Surrogate-model predictions

cubic SrMg(110) grown on body-centered tetragonal Pa(101) / ML-estimated r2SCAN+rVV10 / work of separation: 1.8 J/m²